Machine-learning estimates for real and hypothetical materials (not first-principles results).

ML-r2SCAN+rVV10 with HSE06 band edges run on monolayer WSSe (Se side down) on CoSi2(110) (remark: this method failed a lab check) finished: electron barrier height = 1.10 eV
ML-r2SCAN+rVV10 with HSE06 band edges run on monolayer ZrS3 contacted by Mg (0001) (remark: this method failed a lab check) finished: electron barrier height = 0.01 eV
ML-r2SCAN+rVV10 with HSE06 band edges run on monolayer PdS2 on Ga(010) (remark: this method failed a lab check) finished: electron barrier height = 0.63 eV
ML-r2SCAN+rVV10 with HSE06 band edges run on monolayer h-BN on Ta2Se (remark: this method failed a lab check) finished: electron barrier height = 2.65 eV